crystal & symmetry & system & functional & remark & result \\
\hline
LaRhO3 & Pnma & interstitial H & ML-HSE06 & further charges may be stable & E(+1/0) - E_VBM 1.78 eV \\
Ni & P63/mmc, #194 & dilute Nb dopant & ML-r²SCAN & - & solution enthalpy referenced to the pure solute element -0.62 eV \\
Ga2Se5 & Pnnm, #58 & - & ML-HSE06+D3 & - & predicted E_gap 1.96 eV \\
glassy La0.58Si0.42O0.87N0.56 & - & - & ML-r²SCAN & a learned potential made the glass & energy of formation -2.61 eV per atom \\